This document contains no calculations or measurements, only machine-learned estimates of what each named method would give. Some random noise has been added.

Evaluating the work of separation for TiN(110) (rock salt structure) covered first with Mg at 0.45 monolayer coverage and then with W(110) (remark: this method has passed no lab check, and failed one on pairs that react) with estimated r2SCAN+rVV10 gives 2.63 J/m2.
The short answer is that the estimated r2SCAN relaxed work of separation (cost per unit area of detaching the film, with the impurity on the more favourable face) for Sn(100) deposited over 3.0e14 atoms/cm² of N on Hf-ended orthorhombic perovskite-type SrHfO3(101) (remark: not checked against measurements) is about 0.4 J/m².
Next is Sn at a site normally held by W next to one Mo atom in an interstitial position in bulk 2H-WS2, where estimated HSE06 puts the neutral complex binding energy at 1.8 eV.
In estimated HSE06, the pair dissociation energy (energy needed to split the neutral pair into isolated neutral defects) associated with a defect pair in rutile GeO2 with the Al_i defect next to P substituting for O is 2.0 eV.
For a system consisting of a layer of Pd(111) on a substrate of MoB(112) (α-MoB structure) with Mg at an areal density of 7.8 nm^-2 sandwiched between them (remark: this method has passed no lab check, and failed one on pairs that react), the estimated r2SCAN+rVV10 relaxed film-substrate work of separation is about 2.6 J/m2.
The estimated HSE06 value of the trap binding energy (last interstitial only, all species neutral, positive if trapped) for germanium containing one B atom in an interstitial position attached to the B4V cluster is about 4.0 eV.
Estimated segregation energy (final minus initial energy as the dopant leaves the semiconductor interior for the best interface site) for B substituting for Si where GdSi meets Si(110) (remark: an idealized interface) (estimated r2SCAN): -1.5 eV.
For substitutional Na on the Be site and the Au interstitial on neighbouring sites in wurtzite BeO, estimated HSE06 gives the pair stabilization energy (energy saved by combining two neutral defects into a neutral complex) as about 2.02 eV.
The work of adhesion (energy per area to part the interface into relaxed surfaces, leaving the impurity where the energy is lower) obtained with estimated r2SCAN for FeSi-type CoSi(110) covered first with a sheet density of 9.2e14 Cl atoms per cm² and then with Cu(001) (remark: not checked against measurements) is about 0.45 J/m2.
Next is Y3Au2 on Si(001) with substitutional Te on the Si site at the interface (remark: an idealized interface), where estimated r2SCAN puts the interface segregation energy (referenced to the dopant inside the semiconductor, negative if the best interface site attracts it) at -3.0 eV.
